Estimates, from a fitted model

Columns: ML-estimated band-gap energy [eV]; ML-estimated Young's modulus [GPa]; ML-estimated melting temperature [K]; ML-estimated mean atomic volume [Å³/atom]
InHg4As1.86Br4.14 is 1.95 26.4 611 29.0
Mg3Sb0.69Bi1.31 is 0.17 37.0 1132 27.1
Ce2Se7Si2 is 1.99 55 1434 26.2
RbCeCdSe3 is 2.32 34.8 1378 31.3
Cs2AgScBr6 (cesium silver scandium bromide) is 3.52 26.3 952 33.3
YZnGa2AsO4 is 2.03 133 1649 14.23
Ag0.1Pb0.9Se (silver lead selenide) is 0.39 53 1127 28.0
Sn0.92Co0.08O2 is 3.58 249 1960 11.72
PSBr is 2.75 19.7 433 26.5
Tl2Mn(AsSe3)2 is 1.23 27.3 721 26.8
Al4Rh3F12 is 3.40 146 1253 11.65
CsSn0.97Ge0.03Br3 is 1.80 22.6 738 38.5
Sn0.95Ge0.05S is 1.14 46.4 1011 24.4
CrTeO5 is 2.01 151 1250 12.13
ScN8O5 is 4.08 25.0 496 15.27
GaAs0.23Sb0.77 is 0.66 87 1045 27.0
Zn0.79Cd0.21Te (zinc cadmium telluride) is 2.04 55 1374 29.2
RbEuI3 (rubidium europium iodide) is 2.67 17.9 895 46.0
Ca5S4Te is 4.01 90 2401 24.9
Mo0.3Cr0.7O0.94 (Pm-3m) is 1.08 246 2065 10.23
ZnAg2WSe4 (zinc silver tungsten selenide) is 1.45 36.9 1092 24.3
TePdO3 is 2.25 48.8 1045 15.24
K3Al4Bi3Te12 (potassium aluminum bismuth telluride) is 1.08 26.1 910 34.6
MgY2SnO6 (magnesium yttrium tin oxide) is 5.03 207 2363 12.09